Estimated by a model fitted to DFT

1. rhombohedral Ga2O3(0001) deposited on hexagonal Na3As(10-10): ML-estimated r²SCAN+rVV10 work of separation W_sep 1.83 J m⁻²